Estimates from a network trained on simulations

Al<sub>4</sub>GeSb<sub>2</sub>Se [#121] by ML-r2SCAN (remark: without LO-TO splitting) => ω<sub>max</sub>(Γ) 372 1/cm
HgGeS [#156] by ML-r²SCAN+rVV10 (remark: without LO-TO splitting) => ω<sub>max</sub>(Γ) 370 1/cm
Mg<sub>3</sub>MnFe<sub>4</sub>Mo<sub>4</sub>O<sub>16</sub> [#12] by ML-r²SCAN+U (remark: without LO-TO splitting) => ω<sub>max</sub>(Γ) 701 1/cm
CsRb2Co3O6 [P321] by ML-PBEsol+U (remark: without LO-TO splitting) => ω<sub>max</sub>(Γ) 745 1/cm
GeVO<sub>2</sub> [#119] by ML-r²SCAN+U (remark: without LO-TO splitting) => ω<sub>max</sub>(Γ) 594 1/cm
SrDy<sub>2</sub>O<sub>4</sub> [#12] by ML-r²SCAN+rVV10 (remark: without LO-TO splitting) => ω<sub>max</sub>(Γ) 616 1/cm
Mg<sub>3</sub>Cd<sub>4</sub>Hg<sub>2</sub>Se<sub>9</sub> [#12] by ML-r2SCAN (remark: without LO-TO splitting) => ω<sub>max</sub>(Γ) 292 1/cm
GeO [#225] by ML-r²SCAN+U (remark: without LO-TO splitting) => ω<sub>max</sub>(Γ) 268 1/cm
Cs3BSb2 [C2/c] by ML-r²SCAN+rVV10 (remark: without LO-TO splitting) => ω<sub>max</sub>(Γ) 903 1/cm
NaCaLuF<sub>6</sub> [#143] by ML-r2SCAN (remark: without LO-TO splitting) => ω<sub>max</sub>(Γ) 452 1/cm
MgGeAsP [#9] by ML-r2SCAN (remark: without LO-TO splitting) => ω<sub>max</sub>(Γ) 372 1/cm
Li<sub>2</sub>ZnGeSe<sub>4</sub> [#1] by ML-r2SCAN (remark: without LO-TO splitting) => ω<sub>max</sub>(Γ) 352 1/cm